Estimates for ideal, clean interfaces

compound; theory; remark; interfacial work of separation [J m⁻²]
SrY2O4(001) [Pnma] covered by HfO2(101) [P42/nmc]; estimated r2SCAN+rVV10; -; 1.82
WC(11-20) [P-6m2] covered by V(100) [Im-3m]; estimated r2SCAN+rVV10; -; 5.51
Pnnm CuSe2(101) on I-42d CuGaS2(110); estimated r2SCAN+rVV10; this method failed a lab check: work of separation; 0.43
MgS(100) [Fm-3m] covered by NbGe2(0001) [P6222]; estimated r2SCAN+rVV10; this method failed a lab check: work of separation; 0.74